Machine-learning estimates, not calculations

formula	space group	system	theory	remark	result
GaN (gallium mononitride)	-	Sn_{Ga}–Ag_{Ga} pair	ML-HSE06	-	pair binding energy for Ag_{Ga}²⁻ + Sn_{Ga}⁺ ⇌ (Ag_{Ga}–Sn_{Ga})⁻ (positive = bound) 0.89 eV
monoclinic hafnium dioxide	-	Ti_{i} diffusion, charge state 0	ML-estimated HSE06	-	migration barrier 2.47 eV
diamond-cubic carbon	-	diffusion of C-site Be via C vacancies, charge state +2	estimated HSE06	-	migration barrier 5.47 eV
anatase TiO2	I41/amd	W on Ti's site next to interstitial Na	ML-HSE06	shallow levels aren't counted	(2+/3+) thermodynamic transition level above the valence band edge 3.12 eV